Estimates for ideal, clean interfaces

Q: What does ML-r2SCAN+rVV10 give for the erbium arsenide (100) (Fm-3m)/HgCdTe2(001) (P-4m2) [zincblende (100)] interface (remark: this method failed a lab check: work of separation)?
A: The work of separation W_sep is 0.58 J m⁻².

Task: estimate the ML-r2SCAN+rVV10 result for Pm-3m ScPt(110) on P-31m Ta2N(0001).
Answer: work of separation W_sep 3.72 J m⁻²